{"formula": "K3Ag(SCN)4", "sg": "P21/c", "xc": "ML-DFT (r2SCAN)", "electronic permittivity": 2.9}
{"formula": "Cu9CoMg2", "sg": "Imm2", "xc": "ML-DFT (r2SCAN)", "energy of formation [eV/atom]": 0.0}
{"formula": "Sn5As6", "sg": "C2/m", "xc": "ML-r2SCAN, quasi-harmonic to first order", "mean linear thermal expansion at 300 K by r2SCAN [10⁻⁶/K]": 14}
{"formula": "PtRb6Te2(017) surface", "sg": "Immm", "xc": "ML-RPBE", "adsorption energy of COOH by RPBE [eV]": -0.6}